Properties predicted by machine learning for known or invented materials (not simulated directly).

ML-r2SCAN meta-GGA predicts that Al5HfMg4 in P4/mmm has a plasma frequency along the direction where it is lowest of 3.97 eV.

ML-r2SCAN meta-GGA predicts that CrO8Sb2 in C2/c has a F_vib including zero-point energy at 600 K of -26 meV per atom.